Approximate values from a learned model for known or invented materials:

## amorphous Zr0.6Ta0.4O2.2 on monolayer MoS2
ML-r²SCAN with hybrid band edges results
remark: a learned potential made the glass; this method failed a lab check
electron barrier: 1.5 eV

## Rb5Cl2F3 (11-1) surface (P21/c, no. 14)
ML-r2SCAN results
ionization potential: 5.6 eV

## amorphous 79Ga2O3–21Al2O3 (mol%)
ML-r2SCAN results
remark: a learned potential made the glass
static dielectric constant: 11

## vanadium in aluminum at 600 K
ML-r2SCAN results
free energy of segregation to grain boundaries: -0.2 eV